Estimates, from a fitted model

Columns: ML-estimated band gap [electron volts]; ML-estimated incompressibility [GPa]; ML-estimated elastic modulus [GPa]; ML-estimated hardness [GPa]
Bi1.24Sb0.76S1.57Se1.43 | 1.05, 35, 41.1, 1.0
Ba3Si1.3Bi1.7Se8 | 1.47, 35, 46.4, 1.8
Ag4H2Se2O5 | 2.52, 39, 29.1, 1.7
cubic Li2FeSn3O8 (Fd-3m) | 2.35, 140, 158, 6.7
CrS0.97Te0.03Br | 1.44, 18, 42.3, 2.3
ZrZn2CuSe4 | 1.32, 49, 58, 2.2
Sr2La4MgZn2Te11 | 1.34, 41, 54, 2.1
triclinic CsEr0.15In0.85Cl4O12 (P-1) | 6.09, 16, 22.7, 1.4
BaMn1.9Fe0.1Te3 | 1.31, 33, 45.7, 1.4
LaZnP0.94As0.06O | 1.61, 80, 115, 5.9
NiS0.2Se0.8 | 0.07, 100, 102, 1.7
MnV2Se4 | 0.84, 66, 86, 3.3
Zn0.78Hg0.22Se | 1.52, 60, 66, 1.3
Cu0.09Li0.91GaO2 | 3.10, 100, 127, 6.4
Rb2NaBiI6 | 1.81, 13, 17.1, 0.57
Ga5Sn(PbS3)4 | 2.21, 37, 48.6, 1.7